# Estimates from a network trained on simulations for known or invented materials (not calculations)

ML-r2SCAN+rVV10 predicts that BaSrSbI in No. 115 has a hole mass of 1.75 m_e.
ML-r2SCAN+rVV10 predicts that HgAlSeBr in No. 156 has a hole mass of 0.71 m_e.
ML-r2SCAN gives LiGaSeS in I212121 a hole mass of 0.84 m_e.
ML-HSE06 with spin-orbit coupling where it matters, averaged at 300 K, over all directions predicts that Ag4Ba6Mg2PF17 in No. 65 (carriers: holes) has a mean hole mass in HSE06 of 1.16 mₑ.
ML-HSE06 with spin-orbit coupling where it matters, averaged at 300 K, over all directions predicts that CaBe3Se3S in Pmn21 (carriers: holes) has a mean hole mass in HSE06 of 0.74 mₑ.
ML-HSE06 with spin-orbit coupling where it matters, averaged at 300 K, over all directions predicts that Li2Zn3Ag2Sn2Se9 in No. 1 has a mean hole mass in HSE06 of 0.84 mₑ.
ML-r2SCAN predicts that BaGe2B6 in No. 160 has a hole mass of 0.69 m_e.
ML-r2SCAN+rVV10 gives Ga2Si3H14C6S8 in No. 12 a hole mass of 4.9 m_e.
ML-r2SCAN predicts that K4Sc(P3O9)2Br·3H2O in No. 176 has a hole mass of 13.9 m_e.
ML-r2SCAN+rVV10 gives Cs2VTeSe2 in No. 12 a hole mass of 6.1 m_e.
ML-r2SCAN+rVV10 gives C10H20Br2CuN4O10 in P-1 a hole mass of 18.8 m_e.
ML-r2SCAN+rVV10 gives LaInI2F4 in No. 15 a hole mass of 1.35 m_e.
ML-r2SCAN+rVV10 gives Ca6TeSe2S3 in P-1 a hole mass of 0.74 m_e.
ML-r2SCAN+U+rVV10 predicts that Fr2MnBr4 in No. 62 has a hole mass of 4.2 m_e.
ML-r2SCAN predicts that MgMnF4 in No. 14 has a hole mass of 15.3 m_e.
ML-r2SCAN+rVV10 gives K2Sn3Br8 in No. 12 a hole mass of 2.69 m_e.